Estimated by a model fitted to DFT

F-43m NbRuSb(100) on I41/amd ThCl4(001)
functional: ML-predicted r2SCAN+rVV10
work of separation: 0.87 J/m²

YAg(110) [Pm-3m] on a ZrO2(110) [Fm-3m] substrate
functional: ML-predicted r2SCAN+rVV10
remark: this method failed a lab check: work of separation
work of separation: 2.76 J/m²

Mo2GaC(0001) [P63/mmc] on a Sr2NI(10-14) [R-3m] substrate
functional: ML-predicted r2SCAN+rVV10
remark: this method failed a lab check: work of separation
work of separation: 1.41 J/m²

Pm-3m BaSnO3(100) on Cmce LaOS(111)
functional: ML-predicted r2SCAN+rVV10
work of separation: 1.67 J/m²

Na(110) [Im-3m] on an YGe3(010) [Cmcm] substrate
functional: ML-predicted r2SCAN+rVV10
work of separation: 1.26 J/m²

Ru5Si3(010) [Pbam] on a LaZn5(10-10) [P6/mmm] substrate
functional: ML-predicted r2SCAN+rVV10
work of separation: 4.26 J/m²

P4/nmm PbClF(001) on Fd-3m ZnRh2O4(100)
functional: ML-predicted r2SCAN+rVV10
work of separation: 1.12 J/m²

CuAl(11-2) [C2/m] on a V(100) [Im-3m] substrate
functional: ML-predicted r2SCAN+rVV10
work of separation: 3.64 J/m²

Mg(10-10) [P63/mmc] on a Zr5Si3(0001) [P63/mcm] substrate
functional: ML-predicted r2SCAN+rVV10
work of separation: 2.04 J/m²

Fd-3m YRh2(100) on Fm-3m Ni(110)
functional: ML-predicted r2SCAN+rVV10
work of separation: 3.4 J/m²

TaN(100) [Fm-3m] on a Ba3As2O8(01-12) [R-3m] substrate
functional: ML-predicted r2SCAN+rVV10
remark: this method failed a lab check: work of separation
work of separation: 1.17 J/m²

Ba(110)/C-ended Ti3AlC(001) interface
functional: ML-predicted r2SCAN+rVV10
remark: this method has passed no lab check, and failed one on pairs that react
work of separation: 1.45 J/m²

Rh(111) [Fm-3m] on a TiRu(100) [Pm-3m] substrate
functional: ML-predicted r2SCAN+rVV10
work of separation: 5.71 J/m²

P63/mmc Co(0001) on I4/mcm TiSb2(110)
functional: ML-predicted r2SCAN+rVV10
work of separation: 2.84 J/m²

MnPd(110) [P4/mmm] on a CdS(111)A [F-43m] substrate
functional: ML-predicted r2SCAN+rVV10
remark: this method failed a lab check: work of separation
work of separation: 1.36 J/m²

PtS2(0001) [P-3m1] on a SrZn2P2(0001) [P-3m1] substrate
functional: ML-predicted r2SCAN+rVV10
work of separation: 0.45 J/m²

WS2(0001) [P63/mmc] on a PrOCl(001) [P4/nmm] substrate
functional: ML-predicted r2SCAN+rVV10
work of separation: 0.23 J/m²

P63/mmc Be(10-10) on Im-3m Fe(110)
functional: ML-predicted r2SCAN+rVV10
work of separation: 4.62 J/m²

P4/nmm LaSF(101) on Pm-3m BaSnO3(100)
functional: ML-predicted r2SCAN+rVV10
work of separation: 1.51 J/m²

TiSi2(010) [Cmcm] on a Ti2N(111) [P42/mnm] substrate
functional: ML-predicted r2SCAN+rVV10
work of separation: 3.91 J/m²

TiC(100) [Fm-3m] on a Ba2ZnN2(101) [I4/mmm] substrate
functional: ML-predicted r2SCAN+rVV10
remark: this method failed a lab check: work of separation
work of separation: 0.63 J/m²

Fe(110) [Im-3m] on a La2O3(110) [Ia-3] substrate
functional: ML-predicted r2SCAN+rVV10
remark: this method failed a lab check: work of separation
work of separation: 0.83 J/m²

Co2MnSi(110) [Fm-3m] on a Nb(100) [Im-3m] substrate
functional: ML-predicted r2SCAN+rVV10
work of separation: 4.1 J/m²

Tm(10-10) [P63/mmc] on a ScPd3(100) [Pm-3m] substrate
functional: ML-predicted r2SCAN+rVV10
work of separation: 3.83 J/m²